Surrogate-model predictions

1. film of hexagonal NiSb (10-10) on tetragonal NdOBr (001): ML-estimated r²SCAN+rVV10 (remark: this method failed a lab check: work of separation) work of separation 0.23 J/m²
2. film of hexagonal WN (0001) on orthorhombic Cs2P3 (001): ML-estimated r²SCAN+rVV10 (remark: this method failed a lab check: work of separation) work of separation 1.01 J/m²
3. film of tetragonal MnPd (101) on cubic Cu3TaS4 (110): ML-estimated r²SCAN+rVV10 (remark: this method failed a lab check: work of separation) work of separation 1.54 J/m²
4. film of cubic V3Si (100) on orthorhombic KO (010): ML-estimated r²SCAN+rVV10 (remark: this method failed a lab check: work of separation) work of separation 3.49 J/m²
5. Pm-3n Nb3Pt(100) on Pbca ZnAs(100): ML-estimated r²SCAN+rVV10 (remark: this method failed a lab check: work of separation) work of separation 3.16 J/m²
6. film of cubic VN (100) on cubic MgAu (100): ML-estimated r²SCAN+rVV10 work of separation 1.6 J/m²
7. film of orthorhombic ScAlN2 (010) [wurtzite (10-10)] on rhombohedral CsGeI3 (11-20): ML-estimated r²SCAN+rVV10 work of separation 1.36 J/m²
8. film of tetragonal Ta2Si (112) on rock-salt InTe (111): ML-estimated r²SCAN+rVV10 work of separation 2.26 J/m²
9. Ca (111)/Ti2N (101) interface: ML-estimated r²SCAN+rVV10 (remark: this method has passed no lab check, and failed one on pairs that react) work of separation 1.76 J/m²
10. P213 RhSi(100) on P63/mmc Zr(0001): ML-estimated r²SCAN+rVV10 work of separation 3.97 J/m²
11. film of tetragonal Hf3Ge2 (100) on fcc Au (110): ML-estimated r²SCAN+rVV10 work of separation 3.69 J/m²
12. film of hexagonal MoN (10-10) on cubic GaAs (110): ML-estimated r²SCAN+rVV10 (remark: this method failed a lab check: work of separation) work of separation 1.94 J/m²
13. film of tetragonal FeNi (001) on orthorhombic GeAsSe (001): ML-estimated r²SCAN+rVV10 (remark: this method failed a lab check: work of separation) work of separation 1.64 J/m²
14. film of tetragonal Nb4O5 (100) on orthorhombic Sb2Se3 (100): ML-estimated r²SCAN+rVV10 (remark: this method failed a lab check: work of separation) work of separation 2 J/m²
15. film of rock-salt InTe (100) on tetragonal BiOF (001): ML-estimated r²SCAN+rVV10 (remark: this method failed a lab check: work of separation) work of separation 0.4 J/m²
16. film of cubic TbHg (100) on orthorhombic CaAg (111): ML-estimated r²SCAN+rVV10 work of separation 1.73 J/m²
17. film of cubic YB6 (111) on orthorhombic LaInO3 (110): ML-estimated r²SCAN+rVV10 (remark: this method failed a lab check: work of separation) work of separation 1.95 J/m²
18. film of monoclinic Al2O3 (100) on zinc-blende AlSb (110): ML-estimated r²SCAN+rVV10 work of separation 0.22 J/m²
19. Fm-3m Pt(111) on I-42d AgGaTe2(110): ML-estimated r²SCAN+rVV10 (remark: this method failed a lab check: work of separation) work of separation 2 J/m²
20. film of B2 VTc (100) on cubic DyH2 (110): ML-estimated r²SCAN+rVV10 work of separation 2.68 J/m²
21. Pnma SrNbO3(010) on I4/mmm Sr2TiO4(001): ML-estimated r²SCAN+rVV10 (remark: this method failed a lab check: work of separation) work of separation 3.02 J/m²
22. Im-3m Mo(100) on P-4m2 AlGaAs2(001) [zincblende (100)]: ML-estimated r²SCAN+rVV10 (remark: this method failed a lab check: work of separation) work of separation 2.78 J/m²
23. film of tetragonal ZrAl3 (001) on hexagonal Nb2AlC (0001): ML-estimated r²SCAN+rVV10 work of separation 4.3 J/m²
24. R3m GeTe(11-20) on Fm-3m TbN(100): ML-estimated r²SCAN+rVV10 work of separation 0.81 J/m²
25. film of fcc Pb (111) on hexagonal PtSn (10-10): ML-estimated r²SCAN+rVV10 work of separation 1.39 J/m²
26. P4/mmm FePt(001) on Fd-3m Ti2C(111): ML-estimated r²SCAN+rVV10 work of separation 4.99 J/m²
27. film of trigonal PtSe2 (0001) on tetragonal RbN3 (001): ML-estimated r²SCAN+rVV10 (remark: this method failed a lab check: work of separation) work of separation 0.21 J/m²
28. film of γ′-Cu3Al (100) on rosiaite-type PbSb2O6 (10-11): ML-estimated r²SCAN+rVV10 (remark: this method failed a lab check: work of separation) work of separation 1.82 J/m²
29. film of cubic LaPb3 (110) on B2 HoRh (110): ML-estimated r²SCAN+rVV10 work of separation 2.07 J/m²
30. Sr (001)/SrO (110) interface: ML-estimated r²SCAN+rVV10 (remark: this method failed a lab check: a work of adhesion's change between two substrates) work of separation 1.13 J/m²
31. film of tetragonal Co2B (110) on hexagonal Tc (10-10): ML-estimated r²SCAN+rVV10 work of separation 5.01 J/m²
32. film of bcc Na (100) on bcc Ta (110): ML-estimated r²SCAN+rVV10 work of separation 1.2 J/m²